ML-r2SCAN meta-GGA gives a film of YPb on amorphous Al2O3 (remark: a learned potential made the glass) an ideal work of separation with unrelaxed surfaces of 1.98 J/m². ML-HSE06 hybrid DFT predicts that Fe2RuI8(001) (#12) (from the bulk band edges) has an E_vac − E_VBM of 6.20 eV.